Estimates for ideal, clean interfaces

crystal	theory	remark	work of separation [J/m^2]
P42/mnm RuO2(110) on P4132 Mo3Al2C(100)	ML-predicted r2SCAN+rVV10	-	3.6
cubic MgSe2 (100) on top of tetragonal SrHBr (001)	ML-predicted r2SCAN+rVV10	-	0.22
I4/mcm CuAl2(101) on Pm-3m KMgF3(100)	ML-predicted r2SCAN+rVV10	this method failed a lab check: work of separation	0.48
tetragonal CuInSe2 (110) on top of tetragonal La2O2Te (101)	ML-predicted r2SCAN+rVV10	-	0.47
P4/mmm NbIr(110) on R-3m NaN3(11-20)	ML-predicted r2SCAN+rVV10	this method failed a lab check: work of separation	1.34
cubic Nb3Ge (111) on top of monoclinic Co2Al9 (101)	ML-predicted r2SCAN+rVV10	-	3.9
P63mc MgTe(10-10) on Pbca ZnSb(001)	ML-predicted r2SCAN+rVV10	-	0.28
cubic Co2MnSi (110) on top of tetragonal YB4 (100)	ML-predicted r2SCAN+rVV10	-	2.53